Machine-learning estimates, not calculations

| Crystal | Theory | Remark | Ideal work of separation [J m-2] |
|---|---|---|---|
| orthorhombic MoO3(100) on a monoclinic ZrSe3(001) substrate | ML-predicted r2SCAN+rVV10 | - | 0.2 |
| monoclinic NbSb2(001) on an orthorhombic BaPbO3(121) substrate | ML-predicted r2SCAN+rVV10 | this method failed a lab check: work of separation | 4.2 |
| cubic PbTe(111) on an orthorhombic CsS(010) substrate | ML-predicted r2SCAN+rVV10 | - | 0.3 |
| cubic V3Sn(100) on a tetragonal Ni2B(101) substrate | ML-predicted r2SCAN+rVV10 | - | 4.3 |
| tetragonal Zr2Si(001) on a cubic Na(110) substrate | ML-predicted r2SCAN+rVV10 | - | 1.2 |
| tetragonal NbAs(103) on a trigonal BaMg2P2(0001) substrate | ML-predicted r2SCAN+rVV10 | this method failed a lab check: work of separation | 1.1 |
| cubic K2O(111) on a monoclinic Y2Si2O7(110) substrate | ML-predicted r2SCAN+rVV10 | - | 0.8 |
| rhombohedral RbYS2(10-11) on a tetragonal TlInSe2(110) substrate | ML-predicted r2SCAN+rVV10 | - | 0.5 |